Estimated by a model fitted to DFT

| compound | functional | remark | result |
|---|---|---|---|
| hexagonal Ru (10-10)/tetragonal BaTiO3 (210) junction | estimated r²SCAN+rVV10 | this method failed a lab check: work of separation | work of interfacial separation 2.08 J/m^2 |
| P42/mnm TaO2(101) on I41md NbP(101) | estimated r²SCAN+rVV10 | - | work of interfacial separation 1.91 J/m^2 |
| monoclinic Co2Al9 (001)/zircon-type NbBO4 (110) junction | estimated r²SCAN+rVV10 | this method failed a lab check: work of separation | work of interfacial separation 1.83 J/m^2 |
| Pnma PdSi(011) on Im-3m Ra(110) | estimated r²SCAN+rVV10 | - | work of interfacial separation 1.94 J/m^2 |
| Im-3m Fe(111) on P63/mmc Mg(0001) | estimated r²SCAN+rVV10 | - | work of interfacial separation 2.5 J/m^2 |
| rhombohedral BaSnF6 (11-20)/orthorhombic CsO (011) junction | estimated r²SCAN+rVV10 | - | work of interfacial separation 0.42 J/m^2 |
| tetragonal TiAl (101)/rhombohedral Bi (01-12) junction | estimated r²SCAN+rVV10 | - | work of interfacial separation 1.87 J/m^2 |
| orthorhombic Y3TaO7 (110)/rhombohedral Bi2Te2S (0001) junction | estimated r²SCAN+rVV10 | - | work of interfacial separation 0.37 J/m^2 |
| cubic LaPt2 (100)/cubic ZnTe (100) junction | estimated r²SCAN+rVV10 | this method failed a lab check: work of separation | work of interfacial separation 1.85 J/m^2 |
| Pm-3m LuPd(100) on Pm-3m ZrRu(100) | estimated r²SCAN+rVV10 | - | work of interfacial separation 5.63 J/m^2 |
| orthorhombic IrSi (101)/MgCu2-type ScNi2 (111) junction | estimated r²SCAN+rVV10 | - | work of interfacial separation 4.03 J/m^2 |
| Nb (110) in contact with CaCO3 (10−14) (calcite structure) | estimated r²SCAN+rVV10 | this method failed a lab check: a work of adhesion's change between two substrates | work of separation (WoS) 0.95 J/m^2 |
| monoclinic CuAl (001)/hexagonal LiPd (0001) junction | estimated r²SCAN+rVV10 | - | work of interfacial separation 3.16 J/m^2 |
| Cmcm V2B3(010) on Pnma PdGe(011) | estimated r²SCAN+rVV10 | - | work of interfacial separation 3.16 J/m^2 |
| Cmcm YGe(001) on P-3m1 ZrTe2(0001) | estimated r²SCAN+rVV10 | - | work of interfacial separation 0.89 J/m^2 |
| Sn (100) in contact with PtCoO2 (01−12) (delafossite structure) | estimated r²SCAN+rVV10 | this method has passed no lab check, and failed one on pairs that react | work of separation (WoS) 1.49 J/m^2 |
| cubic FeCo (110)/trigonal La2O3 (01-11) junction | estimated r²SCAN+rVV10 | this method failed a lab check: work of separation | work of interfacial separation 1.41 J/m^2 |
| MgCu2-type NdPt2 (110)/cubic ZnSe (110) junction | estimated r²SCAN+rVV10 | this method failed a lab check: work of separation | work of interfacial separation 1.49 J/m^2 |
| trigonal Sc2C (01-11)/orthorhombic HfSi (210) junction | estimated r²SCAN+rVV10 | - | work of interfacial separation 2.18 J/m^2 |
| I41md NbP(101) on P63/mmc Co(0001) | estimated r²SCAN+rVV10 | - | work of interfacial separation 3.78 J/m^2 |
| orthorhombic CoB (210)/face-centered cubic Pd (100) junction | estimated r²SCAN+rVV10 | - | work of interfacial separation 4.12 J/m^2 |
| orthorhombic Ti6Ge5 (010)/cubic TiIr3 (110) junction | estimated r²SCAN+rVV10 | - | work of interfacial separation 5.53 J/m^2 |
| orthorhombic Ru5Si3 (010)/hexagonal HfB2 (0001) junction | estimated r²SCAN+rVV10 | - | work of interfacial separation 5.51 J/m^2 |
| hexagonal Mg (0001)/hexagonal TaSi2 (10-10) junction | estimated r²SCAN+rVV10 | - | work of interfacial separation 1.97 J/m^2 |
| hexagonal Co (0001)/trigonal BaMg2Bi2 (0001) junction | estimated r²SCAN+rVV10 | this method failed a lab check: work of separation | work of interfacial separation 1.67 J/m^2 |
| P6/mmm NbB2(11-20) on I4/mcm Mo5Ge3(101) | estimated r²SCAN+rVV10 | - | work of interfacial separation 4 J/m^2 |
| B2 TmTl (111)/rhombohedral InSe (0001) junction | estimated r²SCAN+rVV10 | this method failed a lab check: work of separation | work of interfacial separation 1.43 J/m^2 |
| Pm-3m VIr3(111) on R-3m PtCoO2(0001) | estimated r²SCAN+rVV10 | - | work of interfacial separation 6.39 J/m^2 |
| hexagonal SrAgP (0001)/cubic CuBr (111)A junction | estimated r²SCAN+rVV10 | - | work of interfacial separation 1.5 J/m^2 |
| cubic ScAl3 (100)/cubic VFeSb (100) junction | estimated r²SCAN+rVV10 | this method failed a lab check: work of separation | work of interfacial separation 3.21 J/m^2 |
| cubic BAs (100)/β-CdUO4 (010) junction | estimated r²SCAN+rVV10 | - | work of interfacial separation 1.42 J/m^2 |
| Immm Ti3B4(001) on I-4 Ni3P(110) | estimated r²SCAN+rVV10 | - | work of interfacial separation 3.62 J/m^2 |